compound  space group  method  remark  result
PrNaWO2F4  Cc, monoclinic  ML-DFT (r2SCAN)  4f levels left out  predicted band gap 1.06 eV
chromium diphosphide (CrP2)  C2/m, monoclinic  ML-hybrid DFT (HSE06)  -  predicted band gap 0.00 eV
Zn2PdBr6  C2/m, monoclinic  ML-DFT (r2SCAN)  -  modulus of elasticity in shear 5.5 GPa
Nb3Pb in contact with AlN (0001)  -  ML-DFT (r2SCAN)  -  interface energy 2.04 J/m²
interface between HfRu and amorphous SiO2  -  ML-DFT (r2SCAN)  a learned potential made the glass  work of separation with slabs frozen at the interface geometry 2.29 J/m²
interface between crystalline Ti3Ta and amorphous Al2O3  -  ML-DFT (r2SCAN)  a learned potential made the glass; this method failed a lab check  effective gate work function φ_m,eff 3.75 eV
amorphous Al69Zr31 oxide  -  ML-r2SCAN+rVV10  a learned potential made the glass  ΔE_f -3.37 eV/atom
Sr5Pu4Te  I4/m, tetragonal  ML-DFT (r2SCAN)  -  formation energy -0.29 eV/atom